Machine-learning estimates, not calculations

crystal & case & method & binding energy with pair and constituents neutral [eV] \\
\hline
monoclinic HfO2 & complex of an In_Hf substitution and tellurium in place of one oxygen atom & ML-HSE06 & 2.18 \\